At the ML-r2SCAN with HSE06 band edges level, Al on Mg's site in MgCN2 (space group R-3m) (in the growth that favours it most) (remark: further charges may be stable) shows a formation energy with Fermi level at valence band top (charge +1) of -0.6 eV.
According to ML-r2SCAN with HSE06 band edges, lanthanum on the calcium site in Ca$_{3}$BiN (space group Pm$\bar{3}$m, No. 221) (under the most favorable growth conditions for the defect) (remark: further charges may be stable) has a formation energy with Fermi level at valence band top (charge +1) of -0.9 eV.
At the ML-r2SCAN with HSE06 band edges level, tin on the indium site in In$_{3}$BP$_{4}$ (space group P$\bar{4}$3m, No. 215) (under the most favorable growth conditions for the defect) (remark: further charges may be stable) shows a formation energy with Fermi level at valence band top (charge +1) of -0.7 eV.
According to ML-r2SCAN with HSE06 band edges, antisite oxygen on the selenium sublattice in Tb$_{2}$Ge$_{2}$O$_{5}$Se$_{2}$ (space group I4/mmm, No. 139) (under the most favorable growth conditions for the defect) (remark: further charges may be stable) has a formation energy with Fermi level at valence band top (charge +1) of 1.4 eV.